Neural-network predictions for possibly hypothetical materials (not first-principles results).

According to ML-r²SCAN, melt-quenched amorphous Si0.73La0.14Sc0.13O1.865 (remark: a learned potential made the glass) has a ΔE_form of -3.12 eV per atom.
At the ML-r²SCAN+rVV10 level, melt-quenched amorphous Ge0.12P0.09Se0.79 (remark: a learned potential made the glass) shows a per-atom formation energy of -0.03 eV per atom.
At the ML-r²SCAN+rVV10 level, LiNdTiO4 (P2/c) shows a ΔHf of -3.33 eV per atom.
At the ML-r²SCAN level, Hf3 Ni2 (P-3m1, #164) shows a predicted E_gap of 0.00 eV.
At the ML-r²SCAN with HSE06 band edges level, a H_{i} center in Li8 Nb7 O24 Ta1 (R3, #146) (growth conditions giving the lowest defect formation energy) (remark: further charges may be stable) shows a defect formation energy E^f for a mid-gap Fermi level of -0.14 eV.
At the ML-r²SCAN+rVV10 with HSE06 band edges level, GaF3(0001) covered by TiSi(001) (remark: this method failed a lab check) shows an n-type SBH of 1.28 eV.
At the ML-r²SCAN with HSE06 band edges level, a Li_{Mg} center in trirutile-type magnesium tantalate (growth conditions giving the lowest defect formation energy) (remark: further charges may be stable) shows a defect formation energy E^f for a mid-gap Fermi level of 0.18 eV.
At the ML-HSE06 + spin-orbit coupling level, In0.1875Al0.125Ga0.6875As/Ge on Ge(110) (remark: this method failed a lab check) shows a valence band offset (first layer relative to the second layer) of -0.55 eV.
At the ML-HSE06 + spin-orbit coupling level, Mg0.25Cd0.75Se/In0.375Al0.625As0.4375Sb0.5625 on GaSb(001) (remark: this method failed a lab check) shows a valence band offset (first layer relative to the second layer) of -1.23 eV.
According to ML-r²SCAN, an amorphous SiO2–HfO2 dielectric stack incorporating a layer of Y–Dy–O with cation fractions of 75% Y and 25% Dy (remark: a learned potential made the glass; this method failed a lab check; the HfO2 is largely crystalline) has a threshold voltage shift of -0.390 V.
At the ML-r²SCAN+rVV10 level, amorphous Si84Zr16 oxynitride with 13% N (remark: a learned potential made the glass) shows a per-atom formation energy of -2.76 eV per atom.
At the ML-r²SCAN level, Ba1 Cs1 Li1 S11 Zr1 (P2/m, #10) shows an ε_inf of 4.96.
At the ML-r²SCAN level, Ca1 Pt1 Sn4 (P2_1/m, #11) shows a predicted E_gap of 0.00 eV.
At the ML-r²SCAN level, Be2 O7 Ra1 Si2 (Pmn2_1, #31) shows an ε_inf of 2.94.
According to ML-r²SCAN, SrPtCoZn (R3m) has a predicted E_gap of 0.00 eV.
At the ML-r²SCAN+rVV10 with HSE06 band edges level, a Na2Se(110)/La2O2S(0001) heterostructure shows a valence band offset (film relative to the substrate) of 0.45 eV.
According to ML-r²SCAN, TaMoN on top of InGaAs2(110) has an areal energy density of the interface of 0.52 J/m^2.
At the ML-r²SCAN level, melt-quenched amorphous Si0.81Se0.19 (2.563 g/cm3) (remark: a learned potential made the glass) shows an εs of 16.4.
According to ML-LDA, Y3RhAg2 (P-3m1) has a K0 of 96 GPa.
At the ML model of a dielectric-dependent hybrid + spin-orbit coupling level, β-In0.5Ga1.5O3/β-Al0.75In0.25GaO3 on β-Al0.25Ga1.75O3(010) (remark: this method failed a lab check) shows a conduction band offset (second layer relative to the first layer) of 1.05 eV.
According to ML-r²SCAN, the (114) surface of MnPt3 (I4/mmm) has a r²SCAN adsorption energy of CO of -1.92 eV.
At the ML-r²SCAN level, Mg3Zn on amorphous HfO2 (remark: a learned potential made the glass; this method failed a lab check) shows a Φm,eff of 3.27 eV.
At the ML-r²SCAN level, an isolated Zr impurity in ruthenium (Fm-3m, #225) shows an E_sol relative to the pure solute element of -0.72 eV.
According to ML-r²SCAN+rVV10, RbTl2LaS3 (P21/m) (remark: without LO-TO splitting) has a highest Γ-point phonon frequency of 258 cm^-1.